{"compound": "Cu2GeSe3(010) covered by hexagonal BN(0001)", "method": "ML-r2SCAN+rVV10 with HSE06 band edges", "VBO (BN − Cu2GeSe3) [eV]": -1.5}